Approximate values: calculated results with some random noise added.

Our approximate r²SCAN+rVV10 with HSE06 band edges estimate of the electron barrier from the lower sheet into the upper for BiITe/In2Se3-tet bilayer is about -0.06 eV.
For the binding energy (positive if they attract) (between neutral defects) of a P substitutional on Si complexed with a B substitutional on Si in 4H-carborundum (#186), approximate HSE yields about 3.4 eV.
When Al0.9375Ga0.0625As/In0.5Al0.5P on Al0.875Ga0.125As(001) is treated with approximate HSE06 with spin–orbit coupling, the hole barrier from the first layer into the second is 0.40 eV.
For reference, the approximate r²SCAN migration barrier (within the (0 0 1) plane) for diffusion of interstitial Si in bulk 2H-tungsten(IV) selenide (charge state 0) is 1.54 eV.
In the case of a vacant N site complexed with a S substitutional on N in c-boron nitride (remark: S_N–v_N can rearrange into a lower defect; v_N can rearrange into a lower defect), the binding energy (positive if they attract) (Fermi level at mid-gap) from approximate HSE is about 0.25 eV.
Estimated transition level above valence band (+1/0) for Be on C's site next to interstitial H in C (Fd-3m) (remark: at or just beyond a band edge in HSE06) (approximate r²SCAN): -0.03 eV.
In the approximate r²SCAN+rVV10 with HSE06 band edges description of PbFI/HfSe2 bilayer (remark: this method failed a lab check: barrier for holes), the hole barrier from the lower sheet into the upper is 1.5 eV.
For the electron barrier from the first layer into the second for the junction between In0.5Ga0.5P and In0.25Al0.75P (substrate: GaAs(110)), the approximate HSE06 with spin–orbit coupling value is -0.19 eV.
Applied to Si in place of Al or Ga at the interface of AlAs on GaAs(001) (1.56×10¹⁴ per cm²), approximate HSE gives the segregation energy (from the interior of AlAs) as about 0.0 eV.
The approximate HSE result for the metastable transition level above valence band (-1/-2) of interstitial H complexed with a C substitutional on N in h-boron nitride (#194) (remark: C_N–H_i(-2) is lower with its parts further apart) is about 4.11 eV.
